single-layer MoTe$_{2}$ supported on NbS$_{2}$ was studied in ML-r2SCAN+rVV10 with HSE06 band edges (remark: this method failed a lab check), where its electron barrier equals 1.4 eV.
Within ML-r2SCAN+rVV10 with HSE06 band edges, single-layer GeSe supported on Hf(0001) (remark: this method failed a lab check) is found to have an electron barrier of 1.1 eV.
single-layer PtSe$_{2}$ supported on VS$_{2}$ was studied in ML-r2SCAN+rVV10 with HSE06 band edges (remark: this method failed a lab check), where its electron barrier equals 1.2 eV.
Within ML-r2SCAN+rVV10 with HSE06 band edges, single-layer WSSe (Se side down) supported on Nb$_{2}$CS$_{2}$ (remark: this method failed a lab check) is found to have an electron barrier of 2.0 eV.
Within ML-r2SCAN+rVV10 with HSE06 band edges, single-layer WSSe (S side down) supported on Au(111) (remark: this method failed a lab check) is found to have an electron barrier of 0.6 eV.
single-layer GeSe supported on WSi$_{2}$(110) was studied in ML-r2SCAN+rVV10 with HSE06 band edges (remark: this method failed a lab check), where its electron barrier equals 0.8 eV.
Within ML-r2SCAN+rVV10 with HSE06 band edges, single-layer ZrNCl supported on Tl(10$\bar{1}$0) (remark: this method failed a lab check) is found to have an electron barrier of 0.1 eV.
Within ML-r2SCAN+rVV10 with HSE06 band edges, single-layer MoSe$_{2}$ supported on TaSe$_{2}$ (remark: this method failed a lab check) is found to have an electron barrier of 1.6 eV.
Within ML-r2SCAN+rVV10 with HSE06 band edges, monolayer HfSe2 on TiS2 (remark: this method failed a lab check) is found to have an electron barrier of 1.0 eV.
Within ML-r2SCAN+rVV10 with HSE06 band edges, monolayer GaS on Mg(0001) (remark: this method failed a lab check) is found to have an electron barrier of 0.4 eV.
Within ML-r2SCAN+rVV10 with HSE06 band edges, single-layer MoSSe (S side down) supported on ZrSiSe (remark: this method failed a lab check) is found to have an electron barrier of 0.6 eV.
single-layer SnO supported on Cu$_{3}$Au(111) was studied in ML-r2SCAN+rVV10 with HSE06 band edges (remark: this method failed a lab check), where its electron barrier equals 1.5 eV.